# Output of a DFT surrogate for known or invented materials

Compound, Space group, System, Functional, Remark, (+/0) thermodynamic transition level above the valence band edge [eV]
laurionite-type Pb(OH)I, -, Cl_O, ML-r2SCAN with HSE06 band edges, further charges may be stable, 2.63
tetragonal SrS3, #113, F_S, ML-HSE06, further charges may be stable, 0.47
monoclinic ordered Ca3SbAs0.5P0.5, #14, Mg_Ca, ML-r2SCAN+rVV10 with HSE06 band edges, further charges may be stable, 0.01
hexagonal Ba4Ta2O9, #176, Ru_Ta, ML-HSE06, further charges may be stable, 1.35
orthorhombic Ra2SrO3, #71, Sm_Sr, ML-HSE06, further charges may be stable; 4f levels left out, 3.36
monoclinic K2Te5, #12, V_Te, ML-HSE06, further charges may be stable, 0.22
monoclinic Sr3Al2As4, #15, Ti_Al, ML-HSE06, further charges may be stable, 0.64
cubic BiIrSe, #198, F_Se, ML-r2SCAN with HSE06 band edges, further charges may be stable, 1.06
monoclinic Ca3Ga2P4, #15, Ru_Ga, ML-r2SCAN with HSE06 band edges, further charges may be stable, 0.44
triclinic Mg9BeSiB2N10, #1, N_B, ML-r2SCAN with HSE06 band edges, further charges may be stable, 1.17
monoclinic TmSc3Se6, #11, F_Se, ML-r2SCAN with HSE06 band edges, further charges may be stable; 4f levels left out, 1.10
monoclinic BeSiAsP, #9, O_P, ML-r2SCAN with HSE06 band edges, further charges may be stable, 1.01
alpha-spodumene (LiAlSi2O6), -, B_Si, ML-HSE06, further charges may be stable, 0.70
monoclinic Ba(ClO3)2·H2O, #15, F_O, ML-DD-RSH-CAM, further charges may be stable, 4.58
AcSi4Bi7Se20, C2, Se vacancy, ML-HSE06, further charges may be stable, 1.26
triclinic Ba3In2Ga2GeAs8, #2, V_As, ML-r2SCAN+rVV10 with HSE06 band edges, further charges may be stable, 0.55
tetragonal ordered BeTe0.5S0.5, #122, Al_Be, ML-r2SCAN with HSE06 band edges, further charges may be stable, 2.84
orthorhombic SnO2, #60, F_O, ML-r2SCAN with HSE06 band edges, further charges may be stable, 3.09
orthorhombic Mg3SeS2O12, #74, H_i, ML-r2SCAN with HSE06 band edges, further charges may be stable, 2.91
trigonal YSi2N3, #144, Sc_Y, ML-DD-RSH-CAM, further charges may be stable, 0.03
orthorhombic BaRh2Ge4S6, #61, V_S, ML-r2SCAN with HSE06 band edges, further charges may be stable, 0.79
monoclinic Mg5CdO6, #12, Co_Mg, ML-r2SCAN with HSE06 band edges, further charges may be stable, 1.76
orthorhombic SrZn2O3, #71, F_O, ML-r2SCAN with HSE06 band edges, further charges may be stable, 2.98
Mg2V2O7, P21/c, interstitial Li, ML-DD-RSH-CAM, further charges may be stable, 3.91
cubic Sr3BiN, #221, C_Bi, ML-r2SCAN+rVV10 with HSE06 band edges, further charges may be stable, 0.15
tetragonal Sr4Sn3O10, #139, N_O, ML-HSE06, further charges may be stable, 1.33
triclinic RuMo2Se4, #2, F_Se, ML-HSE06, further charges may be stable, 0.74
double perovskite Ba2InSbO6, -, Sn_In, ML-HSE06, further charges may be stable, 2.65
triclinic PtSi3As2, #1, Se_As, ML-DD-RSH-CAM, further charges may be stable, 0.67
trigonal ordered Ge0.75Si0.25O2, #154, As_Ge, ML-r2SCAN with HSE06 band edges, further charges may be stable, 4.01
orthorhombic LaScO3, #62, V_O, ML-r2SCAN with HSE06 band edges, further charges may be stable, 4.15
monoclinic Na2MnZr2S6, #12, vanadium atom occupying a S lattice site, ML-DD-RSH-CAM, further charges may be stable, 1.58